Formula & Functional & Remark & Work of separation [J/m²] \\
\hline
film of P63/mmc Nb2GaC(0001) on Pbcn Mo2C(010), coincidence cell 2 & ML-r²SCAN+rVV10 & this method failed a lab check & 5.3 \\